Surrogate-model predictions (not first-principles results).

[ML-r²SCAN+rVV10] Rb₂AgCl₃ (Pnma): hole effective mass = 6 m_0
[ML-RPBE] LaCu₄As₃ (102) (P4/mmm): OH adsorption energy (RPBE) = -0.4 eV
[ML-r²SCAN] BaThO₃ (R3m): static dielectric constant κ = 27
[ML-r²SCAN+rVV10 with HSE06 band edges] CuZn(110) on a tin dioxide (110) (rutile type) substrate: n-SBH = -0.2 eV
[ML-r²SCAN+rVV10 with HSE06 band edges] hexagonal molybdenum diselenide (0001) contacted by C49 zirconium disilicide (001) (remark: this method failed a lab check): n-SBH = 0.5 eV
[ML-r²SCAN+rVV10] amorphous Si43Y41B16 oxide (remark: a learned potential made the glass): mass per unit volume = 3.6 g cm⁻³
[ML-r²SCAN0] K₃Er(BO₃)₂ (Pnnm): static dielectric constant κ = 8
[ML-r²SCAN+D3] amorphous As₅Sb₇Te₈₈ (at.%) (remark: a learned potential made the glass): ΔEf = 0.1 eV atom⁻¹
[ML-r²SCAN+rVV10] CoAl(110) on Al-ended V2AlC(0001) (211 MAX structure) (remark: this method failed a lab check): interfacial cleavage energy = 3.7 J/m2
[ML-r²SCAN+rVV10] K₂Sn₂O₃ (Pmna): bulk modulus = 28 GPa
[ML-r²SCAN] C₃H₆NO₅PZn (P2₁/c): static dielectric constant κ = 5.0
[ML-r²SCAN+rVV10 with HSE06 band edges] Cu(001) on NaF(110) (rock salt structure): n-SBH = 3.4 eV